Estimates, from a fitted model

# ML-estimated band gap energy [eV]; ML-estimated formation enthalpy [eV/atom]; ML-estimated Debye temperature [K]
RbCr0.01Ce0.99Te4: 0.92 -1.11 158
Ge2Sb2S4Se: 1.51 -0.33 226
SrB2O6 (space group P-31m): 5.74 -2.18 447
FeAlSr2O5: 2.33 -2.90 480
ZnSb2WSeO10: 3.65 -1.59 333
Fe4SiC4: 0.74 0.02 624
CoSm2CaO5: 2.31 -3.08 401
CsPO3: 7.29 -2.58 229
In0.01Ga0.99P: 2.26 -0.52 440
KCdAs (space group P4/nmm): 0.46 -0.51 222
Eu4I5.52Nb0.48O: 2.02 -2.07 147
Sn2LiH3O6: 4.34 -1.65 478
I0.5Hf0.69N0.5O1.31: 3.01 -2.28 224
InCuSe1.16S0.84: 1.14 -0.56 237
Li0.46Cu1.54ZnSnS4: 1.63 -0.69 307
Sc6SeO12: 4.44 -3.30 611